# A fitted model's guesses for materials that may not exist

Al (110)/AlTaO4 (010) junction; ML-r2SCAN+rVV10 (remark: this method failed a lab check); work of interfacial separation 1.13 J/m2
P4/mmm TiAl(101) on I-42d ZnSnP2(101); ML-r2SCAN+rVV10 (remark: this method failed a lab check); work of interfacial separation 2.15 J/m2
perovskite CaSnO3 (100)/InSb (110) junction; ML-r2SCAN+rVV10 (remark: this method failed a lab check); work of interfacial separation 0.85 J/m2
Fm-3m Rb2Se(111) on R-3m KDyS2(0001); ML-r2SCAN+rVV10 (remark: this method failed a lab check); work of interfacial separation 0.65 J/m2
cubic TaN (100)/Cr3C (010) junction; ML-r2SCAN+rVV10 (remark: this method failed a lab check); work of interfacial separation 4.55 J/m2
rhombohedral Al2O3 (0001)/GeBi2Te4 (0001) (R-3m) junction; ML-r2SCAN+rVV10 (remark: this method failed a lab check); work of interfacial separation 0.39 J/m2
HfMo2 (100)/SrPd5 (0001) junction; ML-r2SCAN+rVV10 (remark: this method failed a lab check); work of interfacial separation 5.20 J/m2
Ba3Nb2O8 (0001)/Zn2SnO4 (001) [spinel (100)] junction; ML-r2SCAN+rVV10 (remark: this method failed a lab check); work of interfacial separation 1.25 J/m2
As2O5 (101)/SnS2 (0001) junction; ML-r2SCAN+rVV10 (remark: this method failed a lab check); work of interfacial separation 0.24 J/m2
P63/mmc Ta2AlC(0001) on I41/amd GdVO4(100); ML-r2SCAN+rVV10 (remark: this method failed a lab check); work of interfacial separation 2.22 J/m2
P4/nmm PrSF(001) on Fd-3m C(111); ML-r2SCAN+rVV10 (remark: this method failed a lab check); work of interfacial separation 2.36 J/m2
Fm-3m CaS(100) on I4/mcm Zr2Ni(110); ML-r2SCAN+rVV10 (remark: this method failed a lab check); work of interfacial separation 1.50 J/m2
SnF4 (001)/SrO (100) junction; ML-r2SCAN+rVV10 (remark: this method failed a lab check); work of interfacial separation 0.53 J/m2
Fm-3m ThGe(100) on Fm-3m Au(100), fit 2; ML-r2SCAN+rVV10 (remark: this method failed a lab check); work of interfacial separation 2.43 J/m2
Ag2BaS2 (0001)/BaZrO3 (110) junction; ML-r2SCAN+rVV10 (remark: this method failed a lab check); work of interfacial separation 0.77 J/m2
Na (100)/ZnO2H2 (001) junction, coincidence cell 2; ML-r2SCAN+rVV10 (remark: this method failed a lab check); work of interfacial separation 1.05 J/m2
YPO4 (110)/Ba3GaAs (110) (Pm-3m) junction; ML-r2SCAN+rVV10 (remark: this method failed a lab check); work of interfacial separation 0.74 J/m2
Ni3P (110)/ZnSb (001) junction; ML-r2SCAN+rVV10 (remark: this method failed a lab check); work of interfacial separation 1.48 J/m2
Pm-3m Pd3Sn(110) on Pm-3n Nb3Sn(111); ML-r2SCAN+rVV10 (remark: this method failed a lab check); work of interfacial separation 4.50 J/m2
InSe (0001) (P63/mmc)/Ru (10-11) junction, coincidence cell 3; ML-r2SCAN+rVV10 (remark: this method failed a lab check); work of interfacial separation 1.70 J/m2
Nb (100)/AlInP2 (001) [zincblende (100)] junction; ML-r2SCAN+rVV10 (remark: this method failed a lab check); work of interfacial separation 3.04 J/m2
Fd-3m YIr2(100) on C2/m In2Si2O7(010); ML-r2SCAN+rVV10 (remark: this method failed a lab check); work of interfacial separation 2.97 J/m2
Ba3P4 (010)/SrZnF4 (001) junction; ML-r2SCAN+rVV10 (remark: this method failed a lab check); work of interfacial separation 0.81 J/m2
Ir2P (111)/RbSmO2 (0001) junction; ML-r2SCAN+rVV10 (remark: this method failed a lab check); work of interfacial separation 0.49 J/m2
trigonal La2O3 (0001)/CdO (100) junction; ML-r2SCAN+rVV10 (remark: this method failed a lab check); work of interfacial separation 0.99 J/m2
RbLaSe2 (0001)/CaO2H2 (0001) junction; ML-r2SCAN+rVV10 (remark: this method failed a lab check); work of interfacial separation 0.25 J/m2
Fm-3m PtIn2(111) on P4/ncc Sr3SiO5(110); ML-r2SCAN+rVV10 (remark: this method failed a lab check); work of interfacial separation 0.92 J/m2
NaMgF3 (101)/ZnWO4 (010) junction; ML-r2SCAN+rVV10 (remark: this method failed a lab check); work of interfacial separation 0.87 J/m2
F-43m SiC(110) on Fm-3m Li2Se(110); ML-r2SCAN+rVV10 (remark: this method failed a lab check); work of interfacial separation 1.21 J/m2
Ti3AlN (100)/Ba2ZnO3 (001) junction; ML-r2SCAN+rVV10 (remark: this method failed a lab check); work of interfacial separation 1.75 J/m2
Ti3SiC2 (0001)/AcH2 (111) junction; ML-r2SCAN+rVV10 (remark: this method failed a lab check); work of interfacial separation 2.37 J/m2
ZnAs (001)/SiO2 (001) (P41212) junction; ML-r2SCAN+rVV10 (remark: this method failed a lab check); work of interfacial separation 1.38 J/m2